Machine-learning estimates (not simulated directly)

With ML-r2SCAN+rVV10, we obtain for CsNdS2(0001) surface [P63/mmc, no. 194] (remark: 4f levels left out) an E_vac − E_VBM of 2.1 eV.
Calculations on a WN/InAlAs2(001) Schottky junction with ML-r2SCAN yield an interface energy of -1.2 J/m2.
With ML-HSE06, we obtain for Ca3Ga2Se6 [C2/c, no. 15] an estimated energy gap of 2.8 eV.
With ML-HSE06, we obtain for KOsOCl4 [P-1] an estimated energy gap of 1.4 eV.